Estimates, from a fitted model

Table. ML-estimated volume per atom [Å^3].
ThP2Ir3: 16.1
Ti15Np2Si3B18: 11.2
Np2Cs2B12O23F6: 13.4
NpClO: 18.4
NaUAl5O11F: 11.7
Ti2US6: 20
ThTi2: 22
Cu3UNa2O5: 13.3
Zr2ThKS2N3: 19.1
Mo4Pu2Cl2O11 [P-1]: 15.1
Ga3Si9U2O9: 15.8
SrUZn: 30
Pd2Th: 20
Bi2GaNp: 28
SrUH6O3F6: 10.9
NpAs2H2CO8 [Pna2_1]: 13.3